# Surrogate-model predictions for materials that may not exist (not simulated directly)

Calculations on a-(TiO2)0.734(La2O3)0.13(SiO2)0.136 with an ML model of a learned potential yield a density of 4.70 g/cm³.

Calculations on a-HfO2 covered by IrCa with ML-r²SCAN (remark: a learned potential made the glass) yield a unrelaxed work of separation of 2.74 J/m².

Calculations on a film of Hf3Rh5 on O-terminated diamond(110) with ML-r²SCAN with HSE06 band edges (remark: this method failed a lab check) yield an electron barrier of 3.54 eV.

With ML-HSE06 + spin-orbit coupling, we obtain for In0.25Ga0.75As0.375P0.625/In0.375Al0.625P0.9375Sb0.0625 on Al0.25Ga0.75P(001) (remark: this method failed a lab check) a hole barrier from the first layer into the second of 0.25 eV.

Calculations on orthorhombic Y3InC3 (Pmma) with ML-r²SCAN yield a phonon-limited resistivity at 300 K of 35.0 μΩ cm.

With ML-r²SCAN+rVV10 with HSE06 band edges, we obtain for I-42m Cu2CdSnS4(103) on Ibam SiSe2(010) a valence offset (film less substrate) of 1.02 eV.

With ML-HSE, we obtain for Ca9Sn3P2 (P-3m1) a predicted band gap of 0.00 eV.

Calculations on crystalline AlOsN2 on amorphous HfO2 with 4.5 O/nm² between them with ML-r²SCAN (remark: a learned potential made the glass) yield a unrelaxed work of separation of 4.41 J/m².

With ML-r²SCAN+rVV10, we obtain for I4/mcm Ta2Ni(110) on P42/mnm MoO2(101), fit 2 (remark: this method failed a lab check) a work of separation of 4.51 J/m².

Calculations on monoclinic CsMo2O2(NO4)(N2O7) (P2/c) with ML-HSE yield an electronic permittivity of 2.68.

With ML-r²SCAN+rVV10, we obtain for amorphous Si75Co25 oxynitride with 41% N (remark: a learned potential made the glass) a density of 3.15 g/cm³.

Calculations on trigonal GeSb4S7 (P-3m1) with ML-r²SCAN+rVV10 yield a shear modulus of 24.3 GPa.

With ML-r²SCAN, we obtain for Re dissolved in Al at 650 K a free energy of segregation to grain boundaries of -0.29 eV.

With ML-r²SCAN, we obtain for tetragonal WRh4Pt4 (I4/mmm) a plasma frequency of 5.25 eV.

With ML-r²SCAN, we obtain for the (110) surface of Hf4MgSc3Ni8 (C2221) a work function of 3.55 eV.

With ML-r²SCAN with HSE06 band edges, we obtain for a film of BeCu on SiGe(001) (remark: this method failed a lab check) an electron barrier of 0.69 eV.